| formula | space group | case | theory | result |
|---|---|---|---|---|
| ScBi | Fm-3m | (100) surface | an ML model of the study of adsorption in HSE06+D4 (starting from r2SCAN's structures) | adsorption energy of CO by HSE06+D4 -0.76 eV |
| PbBiNpO6 | P42nm | (110) surface | an ML model of the study of adsorption in HSE06 (starting from r2SCAN+rVV10's structures) | adsorption energy of O by HSE06 3.38 eV |
| (1 0 1) BiMgO4V surface | #74 | - | ML-r²SCAN | adsorption energy of O by r2SCAN 0.03 eV |
| (0 0 1) As2CuPr surface | #129 | - | ML-RPBE | adsorption energy of O by RPBE -0.34 eV |
| (10-10) Al6Ba4Sr surface | #187 | - | ML-RPBE | adsorption energy of OH by RPBE -1.79 eV |
| (1 1 2) C4VW2 surface | #71 | - | ML-r²SCAN | adsorption energy of H2O by r2SCAN -0.73 eV |
| (1 1 -1) InNa2S4Tl surface | #10 | - | an ML model of the study of adsorption in HSE06+D4 (starting from r2SCAN+rVV10's structures) | adsorption energy of CO by HSE06+D4 -0.45 eV |
| (0 0 1) P16Re7Sc surface | #51 | - | ML-RPBE | adsorption energy of CO by RPBE -1.37 eV |
| (1 1 0) AuHfInPd surface | #216 | - | ML-r²SCAN | adsorption energy of F by r2SCAN -2.15 eV |
| (1 0 0) As2BaZn2 surface | #62 | - | ML-RPBE | adsorption energy of H by RPBE 0.34 eV |
| (1 1 2) Ag2Al2La surface | #129 | - | an ML model of the study of adsorption in HSE06+D4 (starting from r2SCAN's structures) | adsorption energy of O by HSE06+D4 -2.33 eV |
| (0 0 1) GaGd3O surface | #62 | - | ML-RPBE | adsorption energy of H by RPBE -0.84 eV |
| (1 0 0) Ag3NiTi8 surface | #123 | - | ML-BEEF-vdW, on RPBE's structures | adsorption energy of O by BEEF-vdW -3.19 eV |
| (1 1 0) sodium hexatitanate surface | #12 | - | ML-RPBE | adsorption energy of H by RPBE 0.40 eV |
| PtAl | P213 | (201) surface | ML-BEEF-vdW, on RPBE's structures | adsorption energy of O by BEEF-vdW -0.46 eV |
| (2 2 1) Mn3Pd5 surface | #65 | - | ML-RPBE | adsorption energy of C by RPBE 2.88 eV |